Estimated by a model fitted to DFT

ML-estimated r2SCAN+rVV10 run on Pb(111) coating on Ti-ended TiB2(0001) (remark: this method has passed no lab check, and failed one on pairs that react) finished: work of separation = 2.92 J/m²
ML-estimated r2SCAN+rVV10 run on Pm-3m CoGa(111) on P21/m NbSe3(001) finished: work of separation = 1.9 J/m²
ML-estimated r2SCAN+rVV10 run on P6/mmm AlB2(10-11) on Cmcm ZrSi2(021) finished: work of separation = 2.12 J/m²
ML-estimated r2SCAN+rVV10 run on film of RuO2(100) on Ru5Si3(100) finished: work of separation = 2.82 J/m²
ML-estimated r2SCAN+rVV10 run on film of Mo2N(001) on BaZrN2(001) (remark: this method failed a lab check: work of separation) finished: work of separation = 0.92 J/m²
ML-estimated r2SCAN+rVV10 run on film of Co2MnSi(111) on Rh(110) finished: work of separation = 4.86 J/m²
ML-estimated r2SCAN+rVV10 run on film of Pt3Si(11-1) on PaIr3(100) finished: work of separation = 4.08 J/m²
ML-estimated r2SCAN+rVV10 run on film of Mo3Ge(110) on orthorhombic BaTiO3(010) (remark: this method failed a lab check: work of separation) finished: work of separation = 2 J/m²
ML-estimated r2SCAN+rVV10 run on film of Ta3Al2C(110) on TaSe3(001) finished: work of separation = 2.21 J/m²
ML-estimated r2SCAN+rVV10 run on film of cubic ZrO2(110) on Mg2V2O7(001) finished: work of separation = 1.4 J/m²
ML-estimated r2SCAN+rVV10 run on film of RhTe(10-10) on cubic TaN(100) finished: work of separation = 1.27 J/m²
ML-estimated r2SCAN+rVV10 run on film of hexagonal C(0001) on cubic CdS(111)A (remark: this method failed a lab check: work of separation) finished: work of separation = 0.35 J/m²
ML-estimated r2SCAN+rVV10 run on Immm Ti3B4(001) on P2/c ScNbO4(010) (remark: this method failed a lab check: work of separation) finished: work of separation = 1.9 J/m²
ML-estimated r2SCAN+rVV10 run on film of hexagonal C(0001) on Pt(100) finished: work of separation = 0.57 J/m²
ML-estimated r2SCAN+rVV10 run on film of Ti(10-11) on TlI(111) (remark: this method failed a lab check: work of separation) finished: work of separation = 1.52 J/m²
ML-estimated r2SCAN+rVV10 run on film of RuSb2(010) on NaCl(110) finished: work of separation = 0.26 J/m²
ML-estimated r2SCAN+rVV10 run on Fm-3m Ag(100) on F-43m SiC(100) (remark: this method failed a lab check: work of separation) finished: work of separation = 2.83 J/m²
ML-estimated r2SCAN+rVV10 run on film of AlNbO4(20-1) on cubic ZnS(110) finished: work of separation = 0.34 J/m²
ML-estimated r2SCAN+rVV10 run on film of ThP(100) on SnO(001) (remark: this method failed a lab check: work of separation) finished: work of separation = 0.67 J/m²
ML-estimated r2SCAN+rVV10 run on P63/mmc Os(0001) on P6/mmm ZrB2(11-20) finished: work of separation = 4.7 J/m²
ML-estimated r2SCAN+rVV10 run on Pm-3m VTc(111) on Fm-3m LiCl(100) (remark: this method failed a lab check: work of separation) finished: work of separation = 0.77 J/m²
ML-estimated r2SCAN+rVV10 run on film of Ba3P4(010) on MgF2(110) finished: work of separation = 0.56 J/m²
ML-estimated r2SCAN+rVV10 run on Cmc21 MoP2(111) on Cmce Ga(100) finished: work of separation = 1.7 J/m²
ML-estimated r2SCAN+rVV10 run on film of Zr5Ge3(10-10) on TlBr(110) (remark: this method failed a lab check: work of separation) finished: work of separation = 1.64 J/m²
ML-estimated r2SCAN+rVV10 run on film of V2GaC(0001) on LaRu2(111) finished: work of separation = 3.05 J/m²
ML-estimated r2SCAN+rVV10 run on film of TaTe4(100) on RuSi(100) (remark: this method failed a lab check: work of separation) finished: work of separation = 1.39 J/m²
ML-estimated r2SCAN+rVV10 run on film of V3Ge(100) on AuSn(10-11) finished: work of separation = 2.69 J/m²
ML-estimated r2SCAN+rVV10 run on film of Ru(0001) on NbIr(101) finished: work of separation = 5.08 J/m²
ML-estimated r2SCAN+rVV10 run on film of Pd4S(110) on SrSn(010) finished: work of separation = 2.31 J/m²
ML-estimated r2SCAN+rVV10 run on film of PdSb2(111) on Rh(111) finished: work of separation = 2.87 J/m²
ML-estimated r2SCAN+rVV10 run on film of Bi2Ir2O7(111) on Cs2PtCl6(111) (remark: this method failed a lab check: work of separation) finished: work of separation = 0.86 J/m²
ML-estimated r2SCAN+rVV10 run on P63/mmc MgMoN2(0001) on P4bm Ba2TiSi2O8(100) finished: work of separation = 1.59 J/m²